Predictions of a model fitted to DFT for possibly hypothetical materials (not simulated directly).

When an amorphous SiO2/HfO2 stack with an oxide layer whose cations are 50% lithium and 50% tantalum is calculated with ML-r2SCAN (remark: a learned potential made the glass; this method failed a lab check; the HfO2 is largely crystalline), the Vt shift is -0.63 V.
When a solid solution of strontium in cobalt at a temperature of 550 K is calculated with ML-r2SCAN, the ΔG_seg at grain boundaries is -2.0 eV.
We ran ML-r2SCAN on Mg3Al3AgS8 [P21/c] and found that its electronic part of the relative permittivity (εel) is 4.4.
We ran ML-r2SCAN on the (10-11) surface of YFe6As4 [P-6m2] and found that its r²SCAN ΔE_ads(H) is -0.8 eV.